Estimated by a model fitted to DFT

## Fd-3m Si(100) on I4/mmm Tb2O2Te(101)
ML-r2SCAN+rVV10 results
interfacial work of separation: 1.38 J m⁻²